Estimated by a model fitted to DFT

Formula	Method	Remark	Work of separation W_sep [J/m2]
Im-3m Ta(110)/R-3m CuCrO2(1-102)	ML-estimated r2SCAN+rVV10	this method failed a lab check: work of separation	2.99
R-3 Mo3Te4(11-20) on Fm-3m ZrC(100)	ML-estimated r2SCAN+rVV10	-	0.84
C2/m In2Ge2O7(010)/Fm-3m TmN(100)	ML-estimated r2SCAN+rVV10	-	1.65
R3m NiS(02-21) on Pm-3m TiRu(111)	ML-estimated r2SCAN+rVV10	-	3.4
Pm-3m CsPbF3(100)/Pnma BaI2(100)	ML-estimated r2SCAN+rVV10	-	0.22
P4/mmm K2PtCl4(001)/Fm-3m Cs2PtCl6(100)	ML-estimated r2SCAN+rVV10	-	0.53
I4/mcm Nb5Si3(110) on P-3m1 AgScSe2(10-12)	ML-estimated r2SCAN+rVV10	this method failed a lab check: work of separation	2.34
Pm-3m VTc(100)/I4/mcm Hf2Si(101)	ML-estimated r2SCAN+rVV10	-	4.47
Pbcn MgNb2O6(100)/R-3 MnTiO3(01-12)	ML-estimated r2SCAN+rVV10	-	1.55
P63/mmc NiSb(0001)/P42/mnm RuO2(101)	ML-estimated r2SCAN+rVV10	-	2.34
I4/mmm TiAl3(101) on F-43m AlSb(110)	ML-estimated r2SCAN+rVV10	this method failed a lab check: work of separation	1.89
R-3c LaAlO3(01-12)/Fm-3m HoN(100)	ML-estimated r2SCAN+rVV10	-	1.07